Output of a DFT surrogate (not first-principles results):

ML-r²SCAN run on amorphous SiO2/HfO2 with an oxide layer of 75% W and 25% P (remark: a learned potential made the glass; this method failed a lab check; the HfO2 is largely crystalline) finished: Vth change = -0.269 V
ML-r²SCAN run on amorphous SiO2/HfO2 with an oxide layer of 75% Mg and 25% P (remark: a learned potential made the glass; this method failed a lab check; the HfO2 is largely crystalline) finished: Vth change = -0.314 V